Surrogate-model predictions

We ran estimated HSE06 on C-vacancy-assisted migration of C-site Zn in 3C-carborundum (2+ charge state) and found that its migration barrier is 4.94 eV.